Rb9Ta6Te2Br3O22 in No. 12 | ML-r2SCAN+rVV10 and r2SCAN | electron polaron binding 218 meV
Mg2LuNbO6 in No. 14 | ML-DFT-HSE06 | birefringence 0.048